Estimates, from a fitted model

# ML-estimated linear thermal expansion coefficient [10⁻⁶/K]; ML-estimated enthalpy of formation ΔH_f [eV/atom]; ML-estimated modulus of compression [GPa]; ML-estimated Debye temperature [K]; ML-estimated point of fusion [K]
K0.98Cs0.02CoO2.058 = 17.3 -1.50 70 370 1432
RbY(MoO4)2 = 14.7 -2.52 51 290 1392
Na2Ge8O17 [No. 62] = 8.1 -1.99 90 440 1388
Y0.9Al0.1H1.88 = 14.5 -0.72 76 490 1431
Si2H [No. 181] = 13.0 0.02 32 420 802
PrH3 = 14.5 -0.60 75 390 1357
Ce2SSi = 12.8 -1.54 73 280 2048
AgP2O4 = 17.6 -1.81 30 260 756
Mn3.8O0.2N0.8 = 14.8 -0.28 150 470 1461
Be3Ga2Se6O18 = 16.2 -1.55 42 350 1002
HfAl2Ni5Au2 = 12.0 -0.49 170 320 1551
Zr2.32Cr0.68 = 8.4 -0.03 100 230 1512
Y4Si3O12 = 5.0 -3.67 140 540 2217
CS [Fm-3m] = 20.6 0.61 10 200 365
Fe0.09Y0.91 = 11.8 -0.07 42 230 1275
DyCr3Au4O12 = 9.9 -1.43 80 260 1217
Ti3Si0.7Ge0.3C2 = 9.2 -0.90 180 750 2472
B2Si3Fe3O12 = 6.4 -2.54 130 640 1505
VBO4 = 15.4 -2.42 34 460 1028
La2ZnTeH2O6 = 13.4 -2.30 77 310 1227
V5SiO2 = 10.0 -1.35 220 580 2116
Cs3ScP2O8 = 17.4 -2.88 52 340 1567
CuSeS4 = 18.3 -0.08 20 220 545
Sb2Ni3 = 14.2 -0.28 130 300 1309
V14Se4S3 = 11.2 -0.66 140 420 1843
Li4Fe2Re4O13 = 11.0 -1.87 130 430 1353
RbCs2Si17 = 9.6 -0.09 74 420 1240
HfNTiZr = 6.8 -1.09 150 340 2095
Hf4AlN3 = 8.1 -1.54 220 420 2720
KYZr2O6 = 7.4 -3.58 150 560 2424
Nd3MnO [No. 221] = 12.3 -1.19 64 210 1390
Sr5Y3BrO9 = 11.8 -3.39 100 390 2237